Neural-network predictions for possibly hypothetical materials (not simulated directly).

When VNi2Ga on F-terminated diamond(111) is calculated with ML-r²SCAN, the specific interfacial energy is -3.88 J/m^2.

When PdCu on InGaAs2(110) is calculated with ML-r²SCAN, the specific interfacial energy is 0.10 J/m^2.

We ran ML-r²SCAN on Hf5Ge3 on β-Ga2O3(-201) and found that its specific interfacial energy is -3.08 J/m^2.

We ran ML-r²SCAN on the interface between ScPt and AlGaSb₂(110) and found that its specific interfacial energy is 0.36 J/m^2.

When the interface between Tb and AlGaN₂(0001̄) is calculated with ML-r²SCAN, the specific interfacial energy is -1.86 J/m^2.

When the interface between Mo₂N and CdSe(0001) is calculated with ML-r²SCAN, the specific interfacial energy is 0.94 J/m^2.

We ran ML-r²SCAN on Zr2Ag on AlAs(001) and found that its specific interfacial energy is -0.20 J/m^2.

When the interface between Ni₂In and GaAs(001) is calculated with ML-r²SCAN, the specific interfacial energy is 0.40 J/m^2.